{"compound": "ZrCs3F6", "space_group": "P21/c", "method": "ML-r2SCAN shifted to the HSE06 gap", "Abbe number": 38.8}
{"compound": "C10H8CoO6", "space_group": "C2/c", "method": "ML-r2SCAN+rVV10 shifted to the HSE06 gap", "Abbe number": 22.0}
{"compound": "SrTiFe2O6", "space_group": "R-3", "method": "ML-r2SCAN shifted to the HSE06 gap", "Abbe number": 19.0}
{"compound": "Sc4Au2O9", "space_group": "P3c1", "method": "ML-r2SCAN shifted to the HSE06 gap", "Abbe number": 19.5}
{"compound": "AgRb3Se2O8", "space_group": "P-3m1", "method": "ML-r2SCAN shifted to the HSE06 gap", "Abbe number": 52.0}
{"compound": "Mn3RbK2Cs6I12", "space_group": "P1", "method": "ML-r2SCAN+rVV10 shifted to the HSE06 gap", "Abbe number": 24.4}
{"compound": "KFrB8O12F2", "space_group": "P321", "method": "ML-r2SCAN shifted to the HSE06 gap", "Abbe number": 86}
{"compound": "Si2Sn3GePb3S12", "space_group": "P2", "method": "ML-r2SCAN shifted to the HSE06 gap + spin-orbit coupling", "Abbe number": 6.6}
{"compound": "PbCu2O2", "space_group": "P4/mbm", "method": "ML-r2SCAN shifted to the HSE06 gap", "Abbe number": 6.8}
{"compound": "InSrKF6", "space_group": "Pna21", "method": "ML-r2SCAN shifted to the HSE06 gap", "Abbe number": 91}
{"compound": "LiSnF4", "space_group": "P21/c", "method": "ML-r2SCAN+U shifted to the HSE06 gap", "Abbe number": 32.2}
{"compound": "PaBr4", "space_group": "C2/c", "method": "ML-r2SCAN+rVV10 shifted to the HSE06 gap", "Abbe number": 29.3}
{"compound": "Cd4Na3RbF12", "space_group": "Im-3", "method": "ML-r2SCAN shifted to the HSE06 gap", "Abbe number": 71}
{"compound": "VNa3O4", "space_group": "I4/mmm", "method": "ML-r2SCAN shifted to the HSE06 gap + spin-orbit coupling", "Abbe number": 24.8}
{"compound": "Rh2Sn6Ni5O20", "space_group": "C2221", "method": "ML-r2SCAN+U shifted to the HSE06 gap", "Abbe number": 20.8}
{"compound": "MgCa5O6", "space_group": "C2/m", "method": "ML-r2SCAN shifted to the HSE06 gap", "Abbe number": 44.5}
{"compound": "Al3AgCs2F12", "space_group": "R-3m", "method": "ML-r2SCAN shifted to the HSE06 gap", "Abbe number": 107}
{"compound": "Cr2NaCs3O8", "space_group": "C2/c", "method": "ML-r2SCAN shifted to the HSE06 gap", "Abbe number": 23.0}
{"compound": "Gd3As5O12", "space_group": "I-43m", "method": "ML-r2SCAN shifted to the HSE06 gap", "Abbe number": 29.9}
{"compound": "Al2RhCl8", "space_group": "Pca21", "method": "ML-r2SCAN+U+rVV10 shifted to the HSE06 gap", "Abbe number": 24.0}
{"compound": "AlGa2FeO6", "space_group": "C2/c", "method": "ML-r2SCAN shifted to the HSE06 gap", "Abbe number": 26.6}
{"compound": "BaGeSi3O9", "space_group": "Ama2", "method": "ML-r2SCAN shifted to the HSE06 gap", "Abbe number": 72}
{"compound": "H10C14Br4O3", "space_group": "Cmcm", "method": "ML-r2SCAN+rVV10 shifted to the HSE06 gap", "Abbe number": 20.7}
{"compound": "AuBa2O2Br", "space_group": "R-3m", "method": "ML-r2SCAN shifted to the HSE06 gap", "Abbe number": 21.1}